ML estimates for real and hypothetical materials (not calculations)

According to ML-r²SCAN, Y$_4$Co$_2$InSn$_4$ (No. 12) has a formation energy of -0.61 eV atom⁻¹.
According to ML-HSE06, AlIn$_3$P$_9$N$_{19}$ (No. 13) has a formation energy of -0.45 eV atom⁻¹.